Formula	Functional	Grain-boundary segregation free energy ΔG_seg [eV]
Ca in Mo at 900 K	ML-r²SCAN	-1.43